Approximate values: calculated results with some random noise added.

Note on the In<sub>Ga</sub>–In<sub>Ga</sub> pair in zinc blende GaAs: E<sub>b</sub> for Fermi level at the conduction band minimum (energy cost of separating the pair) with approximate hybrid DFT (HSE06) is about 0.19 eV.
Result for Sr on Hf's site next to interstitial Cu in monoclinic HfO2 (P21/c) (remark: the host may rearrange around Sr_Hf(0)), approximate PBE0 level, E<sub>b</sub> for Sr<sub>Hf</sub> (q = 0) + Cu<sub>i</sub> (q = +2) → (Sr<sub>Hf</sub>–Cu<sub>i</sub>) (q = +2) (energy cost of separating the pair): 0.7 eV.
Q: What is the approximate DFT (r2SCAN) E<sub>b</sub> for Cd<sub>Ga</sub> (q = -1) + Mn<sub>Ga</sub> (q = 0) → (Cd<sub>Ga</sub>–Mn<sub>Ga</sub>) (q = -1) (energy cost of separating the pair) for the Mn<sub>Ga</sub>–Cd<sub>Ga</sub> pair in wurtzite GaN? A: 0.22 eV.
According to approximate hybrid DFT (HSE06), the E<sub>b</sub> for Fermi level at the valence band maximum (energy cost of separating the pair) for the Si<sub>Ge</sub>–In<sub>Ge</sub> pair in diamond-cubic Ge equals -0.44 eV.
Going by approximate DFT (r2SCAN), the E<sub>b</sub> for Ga<sub>Al</sub> (q = 0) + Ge<sub>Al</sub> (q = +1) → (Ga<sub>Al</sub>–Ge<sub>Al</sub>) (q = +1) (energy cost of separating the pair) for the Ge<sub>Al</sub>–Ga<sub>Al</sub> pair in α-Al<sub>2</sub>O<sub>3</sub> should be about -0.10 eV.
For the Ge<sub>Ga</sub>–Ca<sub>Ga</sub> pair in hexagonal GaN, the approximate DFT (r2SCAN) E<sub>b</sub> for Ca<sub>Ga</sub> (q = -1) + Ge<sub>Ga</sub> (q = +1) → (Ca<sub>Ga</sub>–Ge<sub>Ga</sub>) (q = 0) (energy cost of separating the pair) is 0.9 eV.
What does approximate hybrid DFT (HSE06) give for the E<sub>b</sub> for Ga<sub>Al</sub> (q = 0) + Va<sub>Al</sub> (q = +2) → (Ga<sub>Al</sub>–Va<sub>Al</sub>) (q = +2) (energy cost of separating the pair) of Ga on Al's site next to a vacancy of Al in alpha-Al2O3 (R-3c) (remark: Ga_Al–v_Al(+2) can rearrange into a lower defect; Ga_Al–v_Al can rearrange into a lower defect; v_Al(+2) can rearrange into a lower defect; the host may rearrange around v_Al(+2); v_Al can rearrange into a lower defect)? about -0.2 eV.
The short answer is that the approximate hybrid DFT (HSE06) E<sub>b</sub> for Fermi level in the middle of the gap (energy cost of separating the pair) for the F<sub>i</sub>–B<sub>Si</sub> pair in zinc blende Si<sub>0.5</sub>Ge<sub>0.5</sub> (ordered alloy) (remark: B_Si–F_i(0) can rearrange into a lower defect; B_Si–F_i can rearrange into a lower defect; B_Si(-1) can rearrange into a lower defect; F_i can rearrange into a lower defect) is about -0.12 eV.
With the approximate hybrid DFT (HSE06) functional, the E<sub>b</sub> for Fermi level in the middle of the gap (energy cost of separating the pair) for Cl on O's site next to Fe on Ga's site in beta-Ga2O3 (C2/m) works out to about -0.07 eV.
The approximate hybrid DFT (HSE06) number for the E<sub>b</sub> for As<sub>Si</sub> (q = +1) + Zn<sub>Si</sub> (q = -2) → (As<sub>Si</sub>–Zn<sub>Si</sub>) (q = -1) (energy cost of separating the pair) of As on Si's site next to Zn on Si's site in diamond cubic Si (Fd-3m) is about 1.5 eV.
For the N<sub>O</sub>–Ge<sub>Zr</sub> pair in m-ZrO<sub>2</sub> (remark: Ge_Zr–N_O(+5) has rearranged away from the named sites), the E<sub>b</sub> for Ge<sub>Zr</sub> (q = 0) + N<sub>O</sub> (q = +5) → (Ge<sub>Zr</sub>–N<sub>O</sub>) (q = +5) (energy cost of separating the pair) at the approximate hybrid DFT (HSE06) level of theory is about 1.5 eV.
Applied to the Ti<sub>Al</sub>–Hf<sub>Al</sub> pair in w-AlN, approximate DFT (r2SCAN) gives the E<sub>b</sub> for Hf<sub>Al</sub> (q = 0) + Ti<sub>Al</sub> (q = -1) → (Hf<sub>Al</sub>–Ti<sub>Al</sub>) (q = -1) (energy cost of separating the pair) as about 1.20 eV.
Here the E<sub>b</sub> for N<sub>O</sub> (q = +1) + Si<sub>Hf</sub> (q = 0) → (N<sub>O</sub>–Si<sub>Hf</sub>) (q = +1) (energy cost of separating the pair) for N on O's site next to Si on Hf's site in HfO2 (Pca21) is given by approximate DFT (r2SCAN) as 1.00 eV.
Checked the approximate DFT (r2SCAN) E<sub>b</sub> for La<sub>Zr</sub> (q = 0) + Ta<sub>Hf</sub> (q = +1) → (La<sub>Zr</sub>–Ta<sub>Hf</sub>) (q = +1) (energy cost of separating the pair) for La on Zr's site next to Ta on Hf's site in HfZrO4 (Pc, an ordered alloy) and got about 0.17 eV.
Within the approximate hybrid DFT (HSE06) approximation, the E<sub>b</sub> for Fermi level at the conduction band minimum (energy cost of separating the pair) for the Si<sub>Hf</sub>–La<sub>Hf</sub> pair in hafnon (HfSiO<sub>4</sub>) takes the value about -0.2 eV.
Within the approximate PBE0 approximation, the E<sub>b</sub> for La<sub>Hf</sub> (q = -1) + Cu<sub>i</sub> (q = -1) → (La<sub>Hf</sub>–Cu<sub>i</sub>) (q = -2) (energy cost of separating the pair) for the Cu<sub>i</sub>–La<sub>Hf</sub> pair in m-HfO<sub>2</sub> takes the value about 0.4 eV.
Applied to the H<sub>i</sub>–Mg<sub>Hf</sub> pair in HfO<sub>2</sub> (Pca2<sub>1</sub>) (remark: the host may rearrange around Mg_Hf–H_i(+2); a lower state of Mg_Hf–H_i(+2) may be missing; the host may rearrange around Mg_Hf(+1)), approximate DFT (r2SCAN) gives the E<sub>b</sub> for Mg<sub>Hf</sub> (q = +1) + H<sub>i</sub> (q = +1) → (Mg<sub>Hf</sub>–H<sub>i</sub>) (q = +2) (energy cost of separating the pair) as 0.2 eV.
The approximate DFT (r2SCAN) prediction for the E<sub>b</sub> for F<sub>O</sub> (q = +1) + F<sub>O</sub> (q = +1) → (F<sub>O</sub>–F<sub>O</sub>) (q = +2) (energy cost of separating the pair) of the F<sub>O</sub>–F<sub>O</sub> pair in cassiterite (SnO<sub>2</sub>) is 0.28 eV.
